ML-r2SCAN+rVV10 gives W(110) on Pd-terminated PdCoO2(0001) (remark: this method failed a lab check) a work of separation of 5.86 J/m^2.